Please note that all values here are machine-learned estimates of the indicated method's results, not actual calculations or measurements. Some random noise has been added.

Checked the ML-estimated r2SCAN+rVV10 work of adhesion (energy per area to part the interface into relaxed surfaces, leaving the impurity where the energy is lower) for the interface between Ir(111) and Nb2O5(110) (B-type pentoxide structure) containing F impurities at 1.4e15 cm⁻² (remark: this method failed a lab check: a work of adhesion's change between two substrates) and got 1.08 J/m².
The predicted overall cluster binding energy (all species neutral, positive when more stable than the fully separated parts) for a monovacancy with two As and two P substituted in its first shell in germanium, using ML-estimated HSE06, is about 6.20 eV.
In ML-estimated r2SCAN, the best-site segregation energy associated with a single Cu interstitial placed at the ZrGe-on-SiGe(110) interface (remark: an idealized interface) is -1.88 eV.
ML-estimated r2SCAN puts the work of separation (relaxed, with the impurity staying on whichever surface gives the lower energy) for the Pd(001)-on-RuO2(100) (rutile structure) interface carrying 1.1e15 O atoms per square centimetre (remark: not checked against measurements) at 1.18 J/m2.
The ML-estimated HSE06 number for the trap binding energy (last interstitial only, all species neutral, positive if trapped) of the complex formed when interstitial Li joins a vacancy whose nearest neighbours include two As in Ge (Fd-3m) is 1.78 eV.
Here the interface segregation energy (referenced to the dopant inside the semiconductor, negative if the best interface site attracts it) for S substituting for Ge at the interface of Ge(001) with an overlayer of ZrSi (remark: an idealized interface) is given by ML-estimated r2SCAN as about -3.6 eV.
ML-estimated r2SCAN puts the interface segregation energy for an extra Mn atom between lattice sites in the interfacial region of TiIr/Ge(001) (remark: an idealized interface) at -2.1 eV.
For the relaxed interfacial work of separation for NiAl(110) deposited over 7.5 C atoms per square nanometre on Ta-ended CuAl2-type Ta2B(001) (remark: not checked against measurements), the ML-estimated r2SCAN value is about 2.58 J/m².
The ML-estimated HSE06 total binding energy (energy released on assembling the neutral cluster from isolated neutral defects) for a cluster of one N and three Si substituted next to a vacancy in Ge (Fd-3m) is 1.10 eV.
Result for Ag at a site normally held by W next to an extra Sc atom on the monolayer in monolayer WS2 (remark: all defects neutral), ML-estimated HSE06 level, pair binding energy: 5.31 eV.
The ML-estimated r2SCAN number for the interface segregation energy (referenced to the dopant inside the semiconductor, negative if the best interface site attracts it) of an interstitial W atom at the plane of contact between amorphous La2O3 and Ge(001) (remark: an idealized interface; a learned potential made the glass) is about -3.3 eV.
For the Cd(0001)/RhSi(001) (FeSi structure) boundary decorated with H at a dose of 1.3e15 cm^-2 (remark: this method has passed no lab check, and failed one on pairs that react), the work of separation (relaxed, with the impurity staying on whichever surface gives the lower energy) at the ML-estimated r2SCAN+rVV10 level of theory is about 0.5 J/m².
With the ML-estimated HSE06 functional, the neutral-pair binding energy (positive when the pair is more stable than its separate neutral parts) for Zr on the Ge sublattice adjacent to Li at an interstitial site in SiGe, ordered as zinc blende (the real alloy is random) works out to 0.8 eV.
Entry for substitutional Se on the O site in the first coordination shell of a single vanadium atom replacing Ce in CeO2 (Fm-3m): ML-estimated HSE06 neutral binding energy (referenced to the two isolated neutral defects, positive if pairing is favoured) = 2.17 eV.
[ML-estimated HSE06] The binding energy of the added interstitial for silicon containing the Au interstitial attached to the vacancy-dopant cluster Zn3V (remark: all defects neutral) is 4.1 eV.
